TiSe2/monolayer GaTe / ML-r2SCAN+rVV10 with HSE06 band edges (remark: this method failed a lab check) / n-type SBH: 1.67 eV
Ni(111)/monolayer WSi2N4 / ML-r2SCAN+rVV10 with HSE06 band edges (remark: this method failed a lab check) / n-type SBH: 0.78 eV